Approximate values: calculated results with some random noise added.

Approximate hybrid DFT (HSE06) puts the (2−/−) double acceptor level below the conduction band for the vacancy–Al complex (VB–AlB) in h-BN (P63/mmc, No. 194) (remark: Al_B–v_B(-2) has rearranged away from the named sites) at 2.4 eV.
The entry for Al on B's site next to a vacancy of B in h-BN (P63/mmc) (remark: Al_B–v_B(-2) has rearranged away from the named sites; Al_B–v_B(-3) has rearranged away from the named sites; Al_B–v_B(-3) may not be converged) records the approximate hybrid DFT (HSE06) (3−/2−) triple acceptor level below the conduction band as about 1.30 eV.
In approximate hybrid DFT (HSE06), the (+/2+) double donor level below the conduction band associated with Zn on Ga's site next to interstitial Li in β-Ga2O3 (C2/m) is about 3.17 eV.
We report the approximate hybrid DFT (HSE06) (0/+) donor level below the conduction band for the Cu–C complex (Cu_i–C_O) in α-quartz SiO2 as about 4.89 eV.
Approximate hybrid DFT (HSE06) puts the (0/+) donor level below the conduction band for S on O's site next to interstitial F in α-quartz SiO2 (P3221) at 5.4 eV.
The approximate hybrid DFT (HSE06) value of the (−/0) acceptor level below the conduction band for a Si vacancy (VSi) in zircon (ZrSiO4) (remark: v_Si(0) can rearrange into a lower defect; the host may rearrange around v_Si(0); the host may rearrange around v_Si(-1); v_Si can rearrange into a lower defect) is about 4.2 eV.
We consider the Y–W complex (YZr–WHf) in ordered Hf0.5Zr0.5O2 (Pc, No. 7, ordered alloy), for which the approximate hybrid DFT (HSE06) (0/+) donor level below the conduction band is about 2.88 eV.
Approximate hybrid DFT (HSE06) | the N–F complex (NO–FO) in zircon-type HfSiO4 | (+/2+) double donor level below the conduction band | about 5.8 eV
Density functional theory with approximate PBE0 puts the (2−/−) double acceptor level below the conduction band for the N–Mg complex (NO–MgIn) in bixbyite In2O3 (remark: at or just beyond a band edge in HSE06) at about -0.10 eV.
What does approximate hybrid DFT (HSE06) give for the (+/2+) double donor level below the conduction band of the Li–F complex (LiGa–FO) in β-Ga2O3 (C2/m, No. 12)? about 3.7 eV.
